Surrogate-model predictions

P6/mmm ScB2(10-11) on R-3m KLaTe2(01-12) | ML-estimated r2SCAN+rVV10 (remark: this method failed a lab check: work of separation) | work of separation: 0.86 J/m²
NbN (100) [Fm-3m]/LiRhO2 (0001) [R-3m] | ML-estimated r2SCAN+rVV10 (remark: this method failed a lab check: work of separation) | work of separation: 0.87 J/m²
LaS (100) [Fm-3m]/PtTe2 (0001) [P-3m1] | ML-estimated r2SCAN+rVV10 | work of separation: 1.07 J/m²
Y (0001) on rock salt-structured NbC (110) | ML-estimated r2SCAN+rVV10 (remark: this method has passed no lab check, and failed one on pairs that react) | work of separation: 4.31 J/m²
FeAl6 (100) [Cmcm]/PbSe (100) [Fm-3m] | ML-estimated r2SCAN+rVV10 (remark: this method failed a lab check: work of separation) | work of separation: 0.85 J/m²
Os (0001) on SiC (10−10) (4H type) | ML-estimated r2SCAN+rVV10 (remark: this method failed its lab check) | work of separation: 3.39 J/m²
PdCu3 (111) [Pm-3m]/Mg (10-10) [P63/mmc] | ML-estimated r2SCAN+rVV10 | work of separation: 2.57 J/m²
Zr(0001) on La-ended La2SiO5(010) (X1 oxyorthosilicate structure) | ML-estimated r2SCAN+rVV10 (remark: this method failed a lab check: a work of adhesion's change between two substrates) | work of separation: 1.89 J/m²
ScCl3 (0001) [R-3]/AlInN2 (110) [Pmc21] [wurtzite (10-10)] | ML-estimated r2SCAN+rVV10 | work of separation: 0.37 J/m²
Fm-3m RbI(110) on Fm-3m Rb2PbCl6(100) | ML-estimated r2SCAN+rVV10 | work of separation: 0.23 J/m²
Ag3Sn (100) [Pmmn]/Cu3Ge (001) [Pmmn] | ML-estimated r2SCAN+rVV10 | work of separation: 2 J/m²
SrHg (111) [Pm-3m]/Ir (111) [Fm-3m] | ML-estimated r2SCAN+rVV10 | work of separation: 2.71 J/m²